V3Ru2Au in #74 by ML-DFT-r2SCAN -> net moment 0.014 μB per atom
ordered BeTe0.25S0.75 in #156 by ML-DFT-r2SCAN -> net moment 0.000 μB per atom